ML-r²SCAN gives crystalline Ta3ZrC4 on amorphous HfO2 (remark: a learned potential made the glass) an ideal work of separation with unrelaxed surfaces of 1.91 J m⁻².
an ML model of a dielectric-dependent hybrid + SOC predicts that the PbSn<sub>0.5</sub>Ti<sub>0.5</sub>O<sub>3</sub>/LaAl<sub>0.25</sub>Sc<sub>0.75</sub>O<sub>3</sub> heterojunction, pseudomorphic on LaGa<sub>0.5</sub>Y<sub>0.5</sub>O<sub>3</sub>(001) (remark: this method failed a lab check) has a valence band offset E<sub>v</sub>(first layer) − E<sub>v</sub>(second layer) of 0.74 eV.